Within ML-r²SCAN with HSE06 band edges, interstitial Li in Ba2InGaO5 [Imma] (in the growth that favours it most) (remark: further charges may be stable) is found to have a formation energy with the Fermi level at midgap of 0.46 eV.
Mg₅Co₂BiAs (magnesium cobalt bismuth arsenide) [Cm] was studied in ML-GGA-PBEsol, where its resistivity ρ at 300 K equals 79 μΩ-cm.
CsSnSb [P63mc] was studied in ML-r²SCAN and r²SCAN+rVV10, where its high-frequency dielectric constant ε_∞ equals 10.3.
non-crystalline Ta–Si–O–N (21.7 at.% Ta, 10.2 at.% Si, 54.4 at.% O and 13.6 at.% N) was studied in ML-r²SCAN+rVV10 (remark: a learned potential made the glass), where its material density equals 6.48 g/cm^3.
Within ML-r²SCAN+rVV10, the (010) surface plane of ScAl₃As₄ (scandium aluminum arsenide) [Pmn2₁] is found to have an E_vac − E_VBM of 5.58 eV.
Migration of the nickel interstitial in NiGeO₃ [R3̄] (ion charge: 2, path: the easiest) was studied in ML-HSE06 on a learned potential's paths, where its migration energy barrier equals 2.22 eV.
HgBiSb (mercury bismuth antimonide) [P3m1] was studied in ML-GGA-PBEsol, where its resistivity ρ at 300 K equals 28.7 μΩ-cm.
Cd₈Co₃BF₂₈ [Pm] was studied in ML-r²SCAN+rVV10, where its modulus of rigidity (G) equals 23.0 GPa.
The (101̄2) surface plane of ZnSe (zinc selenide) [P6₄22] (from the bulk band edges) was studied in ML-r²SCAN+rVV10, where its E_vac − E_VBM equals 5.94 eV.
Within ML-r²SCAN, a neutral Sc vacancy in Sc5CoGa4 [P4/mmm] (Sc-rich) is found to have a ΔE_f of 1.40 eV.
Within ML-r²SCAN, the (001) surface plane of Y₅Ir₂As (yttrium iridium arsenide) [I4/mcm] is found to have a work function φ of 3.63 eV.
Within ML-r²SCAN, the (100) surface of SiLa(O2)2 [C2/m] is found to have a surface energy per unit area of 0.62 J/m2.